Properties predicted by machine learning for possibly hypothetical materials (not simulated directly).

Calculations on a GdSi contact to c-BN(110) with ML-r²SCAN with HSE06 band edges (remark: this method failed a lab check; 4f levels left out) yield a Schottky barrier Φn of 2.51 eV.